These calculated values have been blurred a little, so none is exact.

Density functional theory with approximate PBE0 puts the binding energy (positive if they attract) (B_Si(-1) + H_i(-1) → B_Si–H_i(-2)) for a pair made of a substitutional boron impurity at the silicon site and the hydrogen interstitial in zircon-type HfSiO4 at about -0.99 eV.
Evaluating the binding energy (positive if they attract) (O_N(+1) + v_B(-2) → O_N–v_B(-1)) for a pair made of a substitutional oxygen impurity at the nitrogen site and the boron vacancy in hexagonal BN (remark: v_B can rearrange into a lower defect) with approximate HSE06 gives 4.91 eV.
With the approximate r2SCAN functional, the binding energy (positive if they attract) (Ga_Zr(-1) + Ga_Zr(-1) → Ga_Zr–Ga_Zr(-2)) for a pair made of a substitutional gallium impurity at the zirconium site and a substitutional gallium impurity at the zirconium site in monoclinic ZrO2 works out to -0.1 eV.
The approximate HSE06 functional places the binding energy (positive if they attract) (v_Ca(-2) + v_F(+1) → v_Ca–v_F(-1)) for a vacancy of Ca next to a vacancy of F in CaF2 (Fm-3m) at about 1.42 eV.
Note that the approximate HSE06 binding energy (positive if they attract) (Fermi level at the host's own trapped hole's level) for a pair made of a substitutional aluminum impurity at the zirconium site and a substitutional tantalum impurity at the hafnium site in ordered Hf0.5Zr0.5O2 (Pc, atomically ordered alloy) (remark: the host may rearrange around Al_Zr–Ta_Hf(+2); the host may rearrange around Al_Zr(+1)) is 0.1 eV.
Entry for a pair made of a substitutional tin impurity at the indium site and the indium vacancy in zinc-blende InP (F-43m) (remark: Sn_In–v_In(0) can rearrange into a lower defect; Sn_In–v_In can rearrange into a lower defect; v_In can rearrange into a lower defect): approximate r2SCAN binding energy (positive if they attract) (Sn_In(+1) + v_In(-1) → Sn_In–v_In(0)) = 0.7 eV.
According to approximate HSE06, the binding energy (positive if they attract) (Fermi level at mid-gap) for a pair made of a substitutional silicon impurity at the boron site and the nitrogen vacancy in h-BN (P6_3/mmc) (remark: Si_B–v_N(0) has rearranged away from the named sites) equals 2.6 eV.
The entry for a pair made of boron on a lattice site and a silicon self-interstitial in Si-I records the approximate HSE06 binding energy (positive if they attract) (B_Si(-1) + Si_i(0) → B_Si–Si_i(-1)) as about 0.90 eV.
The table lists the approximate r2SCAN binding energy (positive if they attract) (Mn_Ga(-1) + S_N(+1) → Mn_Ga–S_N(0)) for a pair made of a substitutional manganese impurity at the gallium site and a substitutional sulfur impurity at the nitrogen site in wurtzite GaN as 0.8 eV.
Turning to Sc on Hf's site next to Ti on Hf's site in monoclinic HfO2 (P21/c), the approximate r2SCAN binding energy (positive if they attract) (Sc_Hf(-1) + Ti_Hf(-2) → Sc_Hf–Ti_Hf(-3)) amounts to -0.12 eV.
The entry for a pair made of a gallium antisite on the arsenic site and a gallium antisite on the arsenic site in ZB GaAs records the approximate HSE06 binding energy (positive if they attract) (Ga_As(0) + Ga_As(+1) → Ga_As–Ga_As(+1)) as about 0.87 eV.
The binding energy (positive if they attract) (Al_Zr(0) + F_O(+1) → Al_Zr–F_O(+1)) for Al on Zr's site next to F on O's site in HfZrO4 (Pc, an ordered alloy), according to approximate PBE0, is about 0.59 eV.
If you need the binding energy (positive if they attract) (Fermi level at the conduction band's bottom) for a pair made of indium on a lattice site and phosphorus on a lattice site in diamond cubic Si, approximate HSE06 gives about 0.36 eV.
At the approximate HSE06 level, the binding energy (positive if they attract) (Al_Zr(-1) + Ta_Hf(+1) → Al_Zr–Ta_Hf(0)) for Al on Zr's site next to Ta on Hf's site in HfZrO4 (Pc, an ordered alloy) is 0.40 eV.
[approximate HSE06] The binding energy (positive if they attract) (Ta_W(-1) + v_W(0) → Ta_W–v_W(-1)) for a pair made of a substitutional tantalum impurity at the tungsten site and the tungsten vacancy in 2H-WS2 (P6_3/mmc) is 0.3 eV.
